Machine-learning estimates, not calculations

| Compound | Functional | Remark | Work of separation [J m-2] |
|---|---|---|---|
| Be (10-10) [P6_3/mmc]/Ba2ZrS4 (101) [I4/mmm] stack | ML-estimated r2SCAN+rVV10 | this method failed a lab check: work of separation | 0.91 |
| MnO (100) [Fm-3m]/ZnSe2 (100) [Pa-3] stack | ML-estimated r2SCAN+rVV10 | - | 0.67 |